Estimates, from a fitted model

For each compound: ML-estimated lattice parameter c [nm]; ML-estimated bulk modulus K [GPa]
rhombohedral RbFeMo2O7 (R-3m), 1.154 28.9
tetragonal Nd2Pd2.24Mg0.76 (P4/mbm), 0.4745 71
P3Nb6O11 (P-3m1), 0.685 158
hexagonal YScRh (P-62c), 0.543 85
ScGa7Pt3 (R-3c), 1.075 131
ZrMnSi (P-62m), 0.3997 143
hexagonal HoGe2H3Se7 (P63/m), 0.919 21.3
rhombohedral Na4BaSn3O9 (R3), 1.340 86